ML-r2SCAN+rVV10 gives delafossite PtCoO₂(0001) grown on cuprite cuprous oxide (111) (remark: this method failed a lab check) a work of separation per unit area of 3.8 J m-2.